A fitted model's guesses for materials that may not exist

According to ML-r²SCAN+rVV10, Zn4NpSe3 (I4/mmm, no. 139) has a Young's modulus of elasticity of 75 GPa.